Approximate values: calculated results with some random noise added.

System: Ge replacing Al complexed with Zr replacing Al (Ge_Al–Zr_Al) in AlN; functional: approximate HSE06; metastable (2+/+) charge transition level below the CBM: 0.85 eV.
Next is Cu diffusing interstitially in α-quartz GeO2 (q = +2, unpaired electrons: 1), where approximate HSE06 puts the migration barrier E_m in the [0 0 1] direction at 0.12 eV.
In this work, the conduction band offset E_c(CaFI) − E_c(BiI3) for a bilayer with CaFI on top of BiI3 at the approximate r2SCAN+rVV10 with HSE06 band edges level is 2.86 eV.
For a system consisting of Be replacing In complexed with O replacing P (Be_In–O_P) in InP, the approximate HSE06 complex binding energy (positive means attraction) for neutral defects is 2.3 eV.
According to approximate HSE06, the impurity energy in bulk GaP relative to bulk silicon for F (interstitial) at the boundary between the GaP layer and the underlying Si(001) (1.69×10¹⁴ cm⁻²) equals about 0.33 eV.
The approximate r2SCAN (VASP, relaxed) number for the n-SBH change of the sulfur interstitial at site 3 (3 Ti, 3 Ge and 1 Si neighbours) in an amorphous Ti0.50(Si,Ge)0.50 contact layer on Si0.5Ge0.5 (sample 3) is 0.1 eV.
For the migration barrier E_m in the [0 0 1] direction of C diffusing interstitially in α-quartz GeO2 (q = 0), approximate HSE06 yields 3.1 eV.
The complex binding energy (positive means attraction) for neutral defects obtained with approximate HSE06 for F replacing O complexed with N replacing O (F_O–N_O) in monoclinic ZrO2 is 4.2 eV.
The predicted n-SBH change for Ga_Si at the a-Ti0.33(Si,Ge)0.67/Si0.5Ge0.5 contact (sample 2, plane 2, site 1, neighbours: 2 Ge, 2 Si), using approximate HSE06+SOC, is about 0.35 eV.
The approximate HSE06+SOC prediction for the valence band offset E_v(In0.9375Ga0.0625P) − E_v(In0.9375Al0.0625As0.125P0.875) of In0.9375Ga0.0625P/In0.9375Al0.0625As0.125P0.875 on In0.5Al0.5As(001) is -0.1 eV.
Q: What is the approximate HSE06 (2-/4-) charge transition level above the VBM for C replacing Si complexed with C replacing Si (C_Si–C_Si) in beta-Si3N4 (remark: C_Si–C_Si(-4) may not be converged)? A: about 4.46 eV.
The approximate r2SCAN+rVV10 with HSE06 band edges functional places the valence band offset E_v(MoTe2) − E_v(In2Se3-oct) for a bilayer with In2Se3-oct on top of MoTe2 (remark: unreliable, as it has next to no gap; this method failed a lab check: barrier for holes) at about 1.7 eV.
For reference, the approximate r2SCAN+rVV10 work of separation (WoS) for Pnma SrCaGe(100) on Fm-3m SrS(100) is about 0.5 J/m^2.
